Q: What does ML-r2SCAN+rVV10 with HSE06 band edges give for cubic BaF₂(111) covered by tetragonal Co₂B(211) (remark: this method failed a lab check)?
A: The electron barrier is 3.22 eV.

Q: What does ML-r2SCAN+rVV10 with HSE06 band edges give for C2/m Ni3Sn4(001) on I41/amd TiO2(112) (remark: this method failed a lab check)?
A: The electron barrier is 0.20 eV.

Q: What does ML-r2SCAN+rVV10 with HSE06 band edges give for hexagonal CuAlO₂(112̄0) covered by hexagonal Co(0001) (remark: this method failed a lab check)?
A: The electron barrier is 1.85 eV.

Task: estimate the ML-r2SCAN+rVV10 with HSE06 band edges result for cubic SrTiO₃(100) covered by orthorhombic PdGe(101) (remark: this method failed a lab check).
Answer: electron barrier 0.39 eV

Q: What does ML-r2SCAN+rVV10 with HSE06 band edges give for tetragonal InGaSb₂(100) [zincblende (110)] covered by tetragonal TiAl(110) (remark: this method failed a lab check)?
A: The electron barrier is -0.08 eV.

Q: What does ML-r2SCAN+rVV10 with HSE06 band edges give for rhombohedral MoS₂(0001) covered by 1T-PdTe₂(0001) (remark: this method failed a lab check)?
A: The electron barrier is 0.58 eV.

Q: What does ML-r2SCAN+rVV10 with HSE06 band edges give for rhombohedral AlF₃(101̄4) covered by cubic ScPd₃(100), fit 2 (remark: this method failed a lab check)?
A: The electron barrier is 3.19 eV.

Task: estimate the ML-r2SCAN+rVV10 with HSE06 band edges result for I4/mmm In(101) on Pbam Pb3O4(100) (remark: this method failed a lab check).
Answer: electron barrier 0.05 eV

Q: What does ML-r2SCAN+rVV10 with HSE06 band edges give for orthorhombic ZrSe₂(100) covered by orthorhombic ZrSi(010) (remark: this method failed a lab check)?
A: The electron barrier is 0.28 eV.

Task: estimate the ML-r2SCAN+rVV10 with HSE06 band edges result for cubic SiC₂N₄(100) covered by monoclinic Ni₃Sn₄(100) (remark: this method failed a lab check).
Answer: electron barrier 3.39 eV

Task: estimate the ML-r2SCAN+rVV10 with HSE06 band edges result for cubic AlP(110) covered by fcc Pt(100) (remark: this method failed a lab check).
Answer: electron barrier 0.82 eV

Q: What does ML-r2SCAN+rVV10 with HSE06 band edges give for P-3m1 TiSe2(0001) on P63/mmc Sc2O2S(0001) (remark: this method failed a lab check)?
A: The electron barrier is 2.69 eV.

Q: What does ML-r2SCAN+rVV10 with HSE06 band edges give for zinc-blende MgS(110) covered by 1T'-MoTe₂(001) (remark: this method failed a lab check)?
A: The electron barrier is 2.48 eV.

Task: estimate the ML-r2SCAN+rVV10 with HSE06 band edges result for Cmmm Ta5B6(010) on Fm-3m NaBr(100) (remark: this method failed a lab check).
Answer: electron barrier 1.65 eV

Task: estimate the ML-r2SCAN+rVV10 with HSE06 band edges result for hexagonal AlN(112̄0) covered by hexagonal Ti₂AlC(0001) (remark: this method failed a lab check).
Answer: electron barrier 2.20 eV

Task: estimate the ML-r2SCAN+rVV10 with HSE06 band edges result for Pm-3m YZn(100) on P42/mnm ZnF2(100) (remark: this method failed a lab check).
Answer: electron barrier 0.53 eV